Machine-learning estimates for known or invented materials

- Hf (0001) on top of CaF2 (111) (fluorite type): ML-r2SCAN+rVV10 (remark: this method failed a lab check) separation work 0.7 J/m2
- Co in hcp Co at 850 K: ML-r2SCAN grain boundary segregation free energy -0.1 eV
- AtBr2CaCs [I4/mcm]: ML-r2SCAN+rVV10 estimated bandgap 4.1 eV
- CaSnN2 [Pna21], at 300 K: ML-r2SCAN κL (isotopically pure) 15 W/(m K)